Estimates for ideal, clean interfaces

Calculations on P63/mmc Ti(0001) on R-3m LiRhO2(10-14) with estimated r2SCAN+rVV10 (remark: this method failed a lab check: work of separation) yield an ideal work of separation (W_sep) of 5.75 J m-2. With estimated r2SCAN+rVV10, we obtain for P-31m Ta2N(0001) on Pbcn Mo2C(010) an ideal work of separation (W_sep) of 5.69 J m-2. With estimated r2SCAN+rVV10, we obtain for the cubic HfRu(100)/cubic holmium monosulfide (100) interface an ideal work of separation (W_sep) of 2.58 J m-2. Calculations on lead(001) on ditungsten carbide (101) with estimated r2SCAN+rVV10 (remark: this method has passed no lab check, and failed one on pairs that react) yield a separation work of 1.96 J m-2. With estimated r2SCAN+rVV10, we obtain for the tetragonal Zr3Si(100)/cubic thorium(100) interface an ideal work of separation (W_sep) of 2.65 J m-2. With estimated r2SCAN+rVV10, we obtain for Cmcm FeAl6(001) on P6/mmm YB2(10-11) an ideal work of separation (W_sep) of 2.64 J m-2. With estimated r2SCAN+rVV10, we obtain for Pm-3m TiTc(111) on Pm-3m NiAl(110) an ideal work of separation (W_sep) of 3.63 J m-2. With estimated r2SCAN+rVV10, we obtain for the hexagonal magnesium(10-10)/tetragonal TiAlN2(001) [rock salt (100)] interface an ideal work of separation (W_sep) of 1.27 J m-2. With estimated r2SCAN+rVV10, we obtain for the cubic lead(100)/cubic barium zirconate (110) interface (remark: this method failed a lab check: work of separation) an ideal work of separation (W_sep) of 0.51 J m-2. With estimated r2SCAN+rVV10, we obtain for P4/mbm Mo3B2(100) on I4/mmm TiH2(112) an ideal work of separation (W_sep) of 3.84 J m-2. With estimated r2SCAN+rVV10, we obtain for the orthorhombic Y3TaO7(110)/cubic cadmium fluoride (111) interface an ideal work of separation (W_sep) of 2.08 J m-2. With estimated r2SCAN+rVV10, we obtain for the orthorhombic dinickel germanide (100)/tetragonal VNi3(101) interface an ideal work of separation (W_sep) of 4.57 J m-2. With estimated r2SCAN+rVV10, we obtain for magnesium(0001) on Mo-terminated trimolybdenum silicide (110) (remark: this method has passed no lab check, and failed one on pairs that react) a separation work of 2.62 J m-2. Calculations on the cubic yttrium nitride (100)/trigonal CaZn2P2(0001) interface with estimated r2SCAN+rVV10 yield an ideal work of separation (W_sep) of 1.38 J m-2. Calculations on silver(001) on Sr-terminated strontium zirconate (010) with estimated r2SCAN+rVV10 (remark: this method failed a lab check: a work of adhesion's change between two substrates) yield a separation work of 0.8 J m-2. With estimated r2SCAN+rVV10, we obtain for the orthorhombic nickel monosilicide (001)/rhombohedral gallium fluoride (01-12) interface (remark: this method failed a lab check: work of separation) an ideal work of separation (W_sep) of 1.06 J m-2.